Estimated by a model fitted to DFT

With ML-r²SCAN+rVV10, we obtain for an In (101)/NbSi2 (0001) junction a work of separation of 1.82 J/m². Calculations on Cu3Au(111) on Sc-ended ScB2(0001) (aluminium diboride structure) with ML-r²SCAN+rVV10 (remark: this method has passed no lab check, and failed one on pairs that react) yield a work of separation of 3.43 J/m². With ML-r²SCAN+rVV10, we obtain for a RbNdO2 (0001)/Sb2Te3 (0001) junction a work of separation of 0.37 J/m². With ML-r²SCAN+rVV10, we obtain for a ZrTe2 (0001)/FeNi (001) junction a work of separation of 1.08 J/m².